Rough figures, taken from calculations and perturbed at random

One F atom in place of a host O atom and the F interstitial on neighbouring sites in monoclinic ZrO2 was studied in approximate HSE06 (remark: F_O–F_i(+2) can rearrange into a lower defect; F_O–F_i can rearrange into a lower defect), where its +2/+1 thermodynamic level below the CBM equals 4.56 eV.
Migration of interstitial Al in MoS2 (space group P63/mmc) (bulk 2H, charge +1) was studied in approximate HSE06, where its migration enthalpy (within the (0 0 1) plane) equals 1.12 eV.
The Al-on-Hf substitution directly beside a single Cu interstitial in m-HfO2 was studied in approximate HSE06, where its energy gain upon Al_Hf(-1) + Cu_i(+1) → Al_Hf–Cu_i(0) equals 0.72 eV.
Substitutional Si on the B site adjacent to the Mg_B substitutional defect in bulk hexagonal BN was studied in approximate HSE06 (remark: the host may rearrange around Mg_B–Si_B(-1)), where its location of ε(0/-1) above the valence band edge equals 4.05 eV.
Within approximate HSE06, F on O's site next to Mg on Al's site in α-Al2O3 is found to have a binding energy (positive if they attract) (F_O(-1) + Mg_Al(-1) → F_O–Mg_Al(-2)) of 0.22 eV.
Within approximate HSE06, a vacancy on the Al site next to an O vacancy in rhombohedral LaAlO3 (space group R-3c) (remark: the host may rearrange around v_Al–v_O(+2)) is found to have a defect-pair binding energy for v_Al(0) + v_O(+2) → v_Al–v_O(+2) of 1.35 eV.
Within approximate HSE06, an O vacancy beside Y in place of one Ti atom in anatase (TiO2) is found to have a complex binding energy for total charge +2 of 0.1 eV.
Substitutional Mg on the Ga site and a single O atom replacing P side by side in zinc-blende GaP was studied in approximate HSE06, where its reaction energy gain for Mg_Ga(-1) + O_P(+1) → Mg_Ga–O_P(0) equals 1.29 eV.
Within approximate hybrid DFT (HSE06), vanadium (V, which isn't a vacancy) on Si's site next to a vacancy of Si in 4H-SiC (space group P63mc) (remark: vanadium_Si–v_Si can rearrange into a lower defect; v_Si can rearrange into a lower defect) is found to have a binding energy of the complex for $\mathrm{vanadium_{Si}}^{-}$ + $\mathrm{V_{Si}}^{-}$ → ($\mathrm{vanadium_{Si}}$–$\mathrm{V_{Si}}$)$^{2-}$ (> 0 is attractive) of 0.53 eV.
The 1NN complex of Te at a site normally held by As with substitutional Mg on the Ga site in zinc-blende GaAs (space group F-43m) was studied in approximate HSE06, where its binding energy (positive if they attract) (Fermi level at the valence band's top) equals 0.35 eV.
A nearest-neighbor pair of Sb on the Si site and a Ga_Si substitution in zinc-blende SiGe (an ordered alloy) was studied in approximate HSE06, where its neutral-state association energy equals 1.86 eV.
The In_Sn-N_O pair in rutile SnO2 was studied in approximate HSE06 (remark: In_Sn–N_O(+4) may not be converged; N_O(+5) can rearrange into a lower defect; N_O(+5) may not be converged; the host may rearrange around N_O(+5)), where its binding energy at E_F = the valence band's top equals 2.81 eV.
O on N's site next to interstitial O in β-Si3N4 was studied in approximate HSE06 (remark: the host may rearrange around O_i(-2)), where its binding energy (positive if they attract) (Fermi level at mid-gap) equals 3.12 eV.
A nearest-neighbor pair of interstitial H and a Zn vacancy in wurtzite ZnO was studied in approximate HSE06, where its binding energy for v_Zn(-2) + H_i(+1) → v_Zn–H_i(-1) equals 2.31 eV.
The Li_Ga-H_i pair in β-Ga2O3 was studied in approximate HSE06, where its binding energy of the +1 complex equals 0.16 eV.
Within approximate HSE06, P on Ge's site next to Sn on Ge's site in germanium is found to have a binding energy (positive if they attract) (Fermi level at the valence band's top) of -0.05 eV.
Within approximate r2SCAN, interstitial N carrying total charge 0 in zinc-blende InP (unpaired electrons: 1) (remark: In r2SCAN, at the highest saddle, a mostly filled level lies 0.20 eV above the host's conduction edge, so with that method's gap the defect may not hold this charge there) is found to have a rate-limiting migration barrier (in all three dimensions) of 1.75 eV.
Vacancy-assisted Ge on Mo sites (with V_Mo) in Mo (space group Im-3m) (bcc) was studied in approximate r2SCAN, where its hopping barrier for long-range diffusion (in all three dimensions) equals 1.44 eV.
Within approximate HSE06, the V_Hf-H_i pair in HfZrO4 (space group Pc) (an ordered alloy) (remark: the host may rearrange around v_Hf–H_i(+2); a lower state of v_Hf–H_i(+2) may be missing; v_Hf(0) can rearrange into a lower defect; the host may rearrange around v_Hf(0); v_Hf can rearrange into a lower defect) is found to have a binding energy for v_Hf(0) + H_i(+1) + h⁺ → v_Hf–H_i(+2) of 0.84 eV.
The nearest-neighbour pair of the As_N substitutional defect and B occupying one Ga site in wurtzite GaN was studied in approximate HSE06, where its charge-neutral pair binding energy equals 0.67 eV.
Within approximate HSE06, interstitial H next to interstitial H in hexagonal La2O3 (space group P-3m1) is found to have a E(+2/0) − E_VBM of 2.81 eV.
B on C's site next to N on C's site in diamond (C) was studied in approximate HSE06, where its pair binding energy at total charge 0 equals 2.46 eV.
La occupying one Ca site and a vacancy on the F sublattice on neighbouring sites in fluorite CaF2 was studied in approximate HSE06, where its energy of the -1/-2 transition below the conduction band bottom equals 0.1 eV.
Within approximate HSE06, Bi on the Si site paired with an extra, interstitial H atom in silicon is found to have a fixed-charge binding energy for Bi_Si(+1) + H_i(-1) → Bi_Si–H_i(0) of 1.55 eV.